compound  symmetry  theory  enthalpy of formation [eV atom⁻¹]
Pd8InTiSc6  P2_1/m, No. 11  ML-r²SCAN  -0.84
URh2Na2S6  C2/m, No. 12  ML-HSE  -1.18
AgBe2VO4  I4/m  ML-r²SCAN  -2.29
CoRbH3  P6_3/mmc, No. 194  ML-r²SCAN  -0.15
Ga4ZnSb4O  R3m, No. 160  ML-r²SCAN  -0.40
AuCeBaSe3  Cmcm, No. 63  ML-r2SCAN+rVV10  -1.78
Tm5Pb3Ge  C2/m  ML-r²SCAN  -0.72
GdCO2N  Pmm2, No. 25  ML-r²SCAN  -2.10
NpPdScSe3  P2_1/m, No. 11  ML-r2SCAN+rVV10  -1.56
rhombohedral dysprosium oxyfluoride  -  ML-r2SCAN+rVV10  -3.92
BaGaAsO  P63mc  ML-r2SCAN0  -1.77
CoTe5  P4/mmm, No. 123  ML-r2SCAN+rVV10  0.04